Estimates from a network trained on simulations for known or invented materials

1. C4H8Br2CdO4Pb2 (P-1): ML-r2SCAN0 static dielectric constant 8.4
2. monoclinic LaAu2(SO4)4 (C2/m, monoclinic): ML-r2SCAN and HSE06 static dielectric constant 7.0
3. rhombohedral ZrTa3O6 (R-3, rhombohedral): ML-r²SCAN static dielectric constant 14.3
4. NaNd(SO4)2 (P-1): ML-r²SCAN static dielectric constant 8.6
5. triclinic CuSnI6 (P-1, triclinic): ML-PBEsol+U static dielectric constant 11.4
6. In2HfO5 (P21/c): ML-r2SCAN+U static dielectric constant 25.9
7. orthorhombic InCrO3 (Pnma, orthorhombic): ML-r2SCAN+U and HSE06 static dielectric constant 23.8
8. Zr3Ni4Bi2As2 (I-42m): ML-r²SCAN static dielectric constant 23.0
9. ScGaO3 (C2/m): ML-r²SCAN static dielectric constant 12.3
10. BiInF6 (R-3): ML-r2SCAN and r2SCAN+rVV10 static dielectric constant 8.8
11. monoclinic NbSN (P2_1/c, monoclinic): ML-r²SCAN static dielectric constant 25.4
12. monoclinic Cs2KF3 (Cc, monoclinic): ML-r²SCAN static dielectric constant 7.9
13. hexagonal InAs3S4 (P6_3mc, hexagonal): ML-r2SCAN and r2SCAN+rVV10 static dielectric constant 11.0
14. monoclinic BaGe2O5 (P2_1/c, monoclinic): ML-r²SCAN static dielectric constant 10.4
15. monoclinic Sr6Fe5O15 (C2, monoclinic): ML-r2SCAN+U and HSE06 static dielectric constant 23.9
16. monoclinic Lu2SO5 (P2_1/c, monoclinic): ML-r²SCAN static dielectric constant 11.4
17. Ga12O17 (C2/m): ML-HSE static dielectric constant 11.9
18. monoclinic BaCrF5 (C2/c, monoclinic): ML-r2SCAN+U and HSE06 static dielectric constant 6.26
19. cubic Pb2MgTeO6: ML-r2SCAN and r2SCAN+rVV10 static dielectric constant 58.3
20. rhombohedral KBe2(BO3)F2 (R32, rhombohedral): ML-r²SCAN static dielectric constant 4.75
21. K2BiNbO6 (Pmc21): ML-r2SCAN0 static dielectric constant 30.3
22. monoclinic FrLiCO3 (P2_1/c, monoclinic): ML-r2SCAN and HSE06 static dielectric constant 7.1
23. AgGa4AlS8 (P-42m): ML-r2SCAN and r2SCAN+rVV10 static dielectric constant 8.4
24. FeTiB2O6 (C2/c): ML-r2SCAN+U and PBEsol+U static dielectric constant 14.4
25. RbCoZrS3 (P21/m): ML-r2SCAN and r2SCAN+rVV10 static dielectric constant 14.7
26. BaBiSe2Cl (Cmcm): ML-r²SCAN static dielectric constant 31.9
27. triclinic BaGdCdSe3 (P-1, triclinic): ML-r2SCAN+rVV10 and PBEsol static dielectric constant 16.0
28. orthorhombic CdCaS2 (Cmcm, orthorhombic): ML-r²SCAN static dielectric constant 14.4
29. YBiSnO6 (P-31c): ML-r²SCAN static dielectric constant 13.8
30. TaTiSnRhO8 (P-1): ML-r²SCAN static dielectric constant 30.1
31. SrNi5B6As2S8O12 (C2): ML-r2SCAN+U, with HSE06's ε∞ static dielectric constant 8.2
32. monoclinic MgGa4Al7Nb3O24 (Cm, monoclinic): ML-r²SCAN static dielectric constant 16.2